Machine-learning estimates, not calculations

Task: estimate the surrogate r2SCAN result for Zn_i carrying total charge 0 in β-Si3N4.
Answer: hopping barrier for long-range diffusion 0.14 eV

Task: estimate the estimated r2SCAN result for the interstitial Se atom in the 0 charge state in zinc-blende GaP.
Answer: diffusion barrier 1 eV

Q: What does surrogate r2SCAN give for N-site Se with an adjacent N vacancy in WC-type TaN?
A: The migration barrier is 5.32 eV.

Task: estimate the ML-estimated r2SCAN result for the +2 state of interstitial Ru in zinc-blende BAs.
Answer: migration barrier 2.12 eV

Q: What does ML-HSE06 give for Fe migration by the interstitial mechanism in Ga2O3 in C2/m (β-phase, charge +1)?
A: The migration barrier is 0.16 eV.

Q: What does ML-predicted r2SCAN give for vacancy-assisted Te on O sites (with V_O) carrying total charge +2 in SrTiO3 (tetragonal)?
A: The rate-limiting migration barrier is 1.45 eV.

Task: estimate the surrogate r2SCAN result for Br_C with a neighbouring V_C in rock-salt TaC.
Answer: migration barrier 3.68 eV

Task: estimate the ML-r2SCAN result for Li on interstitial sites carrying total charge +1 in In0.5Ga0.5As, with In and Ga in alternate (001) planes (the real alloy is mostly random).
Answer: hopping barrier for long-range diffusion 0.44 eV